Estimates for ideal, clean interfaces

ML-estimated r2SCAN+rVV10 gives TaNi2 (001)/PbTe (100) (remark: this method failed a lab check: work of separation) a work of separation of 2.18 J/m².
ML-estimated r2SCAN+rVV10 gives Zr (0001)/HfB2 (0001) a work of separation of 8.06 J/m².
ML-estimated r2SCAN+rVV10 predicts that Zr (10-11)/SrGa4 (112) has a work of separation of 2.5 J/m².
ML-estimated r2SCAN+rVV10 gives Fm-3m CoSi2(110) on R-3m GeSb2Te4(0001) (remark: this method failed a lab check: work of separation) a work of separation of 0.95 J/m².
ML-estimated r2SCAN+rVV10 gives Rb2HgO2 (001)/Sc2Si2O7 (010) a work of separation of 1.01 J/m².
ML-estimated r2SCAN+rVV10 predicts that P63/mmc Ta2AlC(0001) on I41/amd HfSiO4(101) (remark: this method failed a lab check: work of separation) has a work of separation of 1.84 J/m².
ML-estimated r2SCAN+rVV10 gives the Ce (111)/TiO2 (110) (brookite structure) interface (remark: this method failed a lab check: a work of adhesion's change between two substrates) a work of separation of 2.57 J/m².
ML-estimated r2SCAN+rVV10 predicts that CoSn (20-21)/Hf5Te4 (110) has a work of separation of 1.31 J/m².
ML-estimated r2SCAN+rVV10 predicts that the Ce (001)/LiTaO3 (10−10) (lithium niobate type) interface (remark: this method failed a lab check: a work of adhesion's change between two substrates) has a work of separation of 1.79 J/m².
ML-estimated r2SCAN+rVV10 predicts that VIr3 (111)/W5Si3 (101) has a work of separation of 5.07 J/m².
ML-estimated r2SCAN+rVV10 predicts that Fm-3m Pb(111) on Pm-3m Sr3SnO(100) has a work of separation of 1.16 J/m².
ML-estimated r2SCAN+rVV10 predicts that SiB3 (110)/Cs2HgO2 (110) has a work of separation of 1.72 J/m².
ML-estimated r2SCAN+rVV10 gives NiAl (110)/YSi (001) a work of separation of 2.21 J/m².
ML-estimated r2SCAN+rVV10 predicts that Sn (101)/AlInAs2 (100) [zincblende (110)] (remark: this method failed a lab check: work of separation) has a work of separation of 0.82 J/m².
ML-estimated r2SCAN+rVV10 predicts that P63mc Ru7B3(10-10) on C2/m TaSb2(20-1) has a work of separation of 2.83 J/m².
ML-estimated r2SCAN+rVV10 gives TaO2 (110)/VIr3 (111) a work of separation of 2.31 J/m².
ML-estimated r2SCAN+rVV10 predicts that Hf3Al3C5 (0001)/MnF2 (101) (remark: this method failed a lab check: work of separation) has a work of separation of 2.32 J/m².
ML-estimated r2SCAN+rVV10 gives AgCu2PS4 (010)/MgTe (10-10) a work of separation of 0.46 J/m².
ML-estimated r2SCAN+rVV10 gives Pnma Ir2Si(100) on F-43m GaP(100) (remark: this method failed a lab check: work of separation) a work of separation of 3.82 J/m².
ML-estimated r2SCAN+rVV10 gives hexagonal La (0001)/TaRu (111) a work of separation of 3.71 J/m².
ML-estimated r2SCAN+rVV10 gives Fm-3m PbTe(110) on I4/mmm Ca4As2O(001) a work of separation of 0.58 J/m².
ML-estimated r2SCAN+rVV10 predicts that P63/mmc Ta2GaC(0001) on Fm-3m NaF(100) (remark: this method failed a lab check: work of separation) has a work of separation of 0.44 J/m².
ML-estimated r2SCAN+rVV10 gives the Sb (0001)/Sc-terminated ScB2 (0001) (aluminium diboride type) interface (remark: this method has passed no lab check, and failed one on pairs that react) a work of separation of 1.6 J/m².
ML-estimated r2SCAN+rVV10 gives RbHoS2 (0001)/rhombohedral InSe (0001) a work of separation of 0.21 J/m².
ML-estimated r2SCAN+rVV10 gives P63/mmc Ru(0001) on Pa-3 PdAs2(111) a work of separation of 3.74 J/m².
ML-estimated r2SCAN+rVV10 gives P21/m TaSe3(001) on Pnma La2TiO5(100) (remark: this method failed a lab check: work of separation) a work of separation of 0.67 J/m².
ML-estimated r2SCAN+rVV10 predicts that Li(110) on IrO2(110) (rutile structure) (remark: this method has passed no lab check, and failed one on pairs that react) has a work of separation of 3.49 J/m².
ML-estimated r2SCAN+rVV10 predicts that YSi (111)/Pd3S (001) has a work of separation of 3.02 J/m².
ML-estimated r2SCAN+rVV10 gives Os (10-10)/Re (10-10) a work of separation of 7.63 J/m².
ML-estimated r2SCAN+rVV10 gives CaZn2As2 (0001)/GaAs (111)A a work of separation of 1.06 J/m².
ML-estimated r2SCAN+rVV10 gives the TiAl (101)/Al-terminated Ti3AlC2 (0001) (312 MAX type) interface (remark: this method has passed no lab check, and failed one on pairs that react) a work of separation of 3.16 J/m².
ML-estimated r2SCAN+rVV10 gives Hf2S (0001)/WSe2 (0001) (remark: this method failed a lab check: work of separation) a work of separation of 2.03 J/m².